Surrogate-model predictions

Pm-3m SrZrO3(110) on Pnnm FeSe2(101) by surrogate r²SCAN+rVV10 => work of interfacial separation 0.72 J m-2
FeCo(110) on top of RuSi(100) by surrogate r²SCAN+rVV10 (remark: this method failed a lab check: work of separation) => work of interfacial separation 3.73 J m-2
Fd-3m MgRh2O4(111) on R-3m Ba3V2O8(0001) by surrogate r²SCAN+rVV10 => work of interfacial separation 2 J m-2
LaRh2(100) on top of SiGe(110) by surrogate r²SCAN+rVV10 (remark: this method failed a lab check: work of separation) => work of interfacial separation 3 J m-2